Room-temperature ML-estimated volume per atom V₀ of Na2Cr0.1Mo0.9SeS6: 24 Å³

Room-temperature ML-estimated T_m of the titanium cobalt nitride TiCo2N: 2037 kelvins

Room-temperature ML-estimated enthalpy of formation of PbO1.3776S0.5904: -1.26 eV/atom

Room-temperature ML-estimated hardness of HfNbTiMoZr: 3.79 gigapascals

Room-temperature ML-estimated band gap energy of the cesium tantalum vanadium oxide CsTaV2O8: 2.80 eV

Room-temperature ML-estimated Debye temperature θ_D of intermetallic MgMnOs2: 370 K

Room-temperature ML-estimated band gap energy of CuAsSnS3: 1.42 eV

Room-temperature ML-estimated Debye temperature θ_D of CsCu3OsRu4O16: 550 K

Room-temperature ML-estimated refractive index of Ba10Sb6Pd2O27: 2.0

Room-temperature ML-estimated band gap energy of Bi0.46Sb1.54Se2.69S0.31 (space group Pnma): 1.05 eV

Room-temperature ML-estimated band gap energy of LiGa(SeO4)2 (space group C2/m, monoclinic): 4.64 eV

Room-temperature ML-estimated highest optical phonon frequency of the erbium tin sulfide Er2Sn2S7: 360 cm-1